crystal & space group & system & theory & remark & result \\
\hline
tetragonal AlInAs₂(112) [zincblende (110)]/orthorhombic LaGaO₃(001) interface & - & - & ML-r²SCAN+rVV10 & this method failed a lab check & work of separation W_sep 1.63 J m-2 \\
a-Ga₀.₉Al₀.₁O₁.₀₉N₀.₂₇/4H-SiC & - & - & ML-r²SCAN with hybrid band edges & a learned potential made the glass; this method failed a lab check & conduction band lineup (Ga₀.₉Al₀.₁O₁.₀₉N₀.₂₇ measured from 4H-SiC) -1.07 eV \\
Sc₂₈Mn₂₁Ga₉Ni₁₃ & I4̄m2 & - & ML-r²SCAN & - & plasma energy ħω_p 1.29 eV \\
amorphous Sb10S55Se35 & - & - & ML-r²SCAN+rVV10 & a learned potential made the glass & mass density ρ_m 3.29 g cm⁻³ \\
chalcopyrite MgGeP₂ & - & As substitutional on Ge (AsGe) & ML-r²SCAN with HSE06 band edges & further charges may be stable & (1+/0) charge transition level above the VBM 1.52 eV \\
Ta(110) on Y2O3(110) (bixbyite structure) & - & - & ML-r²SCAN+rVV10 with HSE06 band edges & - & n-type Schottky barrier height 1.52 eV \\
Pt3GaSn2 & P6/mmm & (10-11) surface & ML-RPBE & - & E_ad of N using RPBE 1.43 eV \\
KTaO₃/SrSn₀.₅Zr₀.₅O₃ interface, coherently strained to (001)-oriented PbTiO₃ & - & - & an ML model of a dielectric-dependent hybrid with spin–orbit coupling & this method failed a lab check & valence band lineup (KTaO₃ measured from SrZr₀.₅Sn₀.₅O₃) 0.39 eV \\
LiSe & P3̄m1 & neutral Li-site vacancy (VLi), Li-rich & ML-r²SCAN+rVV10 & - & ΔE_f 2.76 eV \\
Ba3Ti2In2Pd2Au5 & Pmmn & - & ML-r²SCAN & - & predicted band gap 0.00 eV \\
GaAs(001) contacted by MoRh₃ & - & - & ML-r²SCAN with HSE06 band edges & this method failed a lab check & n-type Schottky barrier height 0.69 eV \\
orthorhombic GeSe(100)/rhombohedral BaSiF₆(101̄0) interface & - & - & ML-r²SCAN+rVV10 & this method failed a lab check & work of separation W_sep 0.25 J m-2 \\
Hf5Si3 on F-terminated diamond(001) & - & - & ML-r²SCAN with HSE06 band edges & this method failed a lab check & n-type Schottky barrier height 0.51 eV \\
SrRhAgGe & P4/nmm & - & ML-r²SCAN & - & predicted band gap 0.00 eV \\
IrHgIn2 & P42/mnm & (211) surface & ML-r²SCAN+rVV10 & - & surface energy 1.14 J m-2 \\
VHf on amorphous HfO2 & - & - & ML-r²SCAN & a learned potential made the glass; this method failed a lab check & effective workfunction Φ_eff 3.55 eV \\
a-SiO₂/a-HfO₂ interface with Yb–Ti oxide interlayer (cation ratio 75:25) & - & - & ML-r²SCAN & a learned potential made the glass; this method failed a lab check; the HfO2 is largely crystalline & ΔV_th -0.153 V \\
TiAl(101) on BaSO4(001) (baryte structure) & - & - & ML-r²SCAN+rVV10 with HSE06 band edges & - & n-type Schottky barrier height 3.00 eV \\
Mo3Ge on AlN(000-1) & - & - & ML-r²SCAN with HSE06 band edges & this method failed a lab check & n-type Schottky barrier height 2.61 eV \\
AuRhF₆ & R3̄ & (011̄2) slab, from the bulk band edges & ML-HSE06 & - & VBM depth below vacuum 8.65 eV \\
Mn₄Fe₃S₇ & P6₃ & (101̄0) slab & an ML model of the study of adsorption in HSE06+D4 (starting from r²SCAN's structures) & - & energy of adsorption of CO from the D4-corrected HSE06 hybrid functional -0.96 eV \\
BeGeN₂ & Pna2₁ & N antisite on the Ge site (NGe) & ML-r²SCAN with HSE06 band edges & further charges may be stable & (1+/0) charge transition level above the VBM 1.96 eV \\
LiZn₂InS₄ & I4̄2m & - & ML-G0W0 with spin-orbit coupling & - & predicted band gap 3.62 eV \\
hexagonal Ru(0001)/cubic SiC₂N₄(110) interface & - & - & ML-r²SCAN+rVV10 & this method failed a lab check & work of separation W_sep 1.00 J m-2 \\